Surrogate-model predictions

Formula & Case & Theory & Pairing energy (E_F = E_v + E_g/2, energy cost of separating the pair) [eV] \\
\hline
theta-Al₂O₃ & gallium atom occupying an aluminum lattice site neighboring an indium atom occupying an aluminum lattice site & ML-estimated HSE06 & 0.01 \\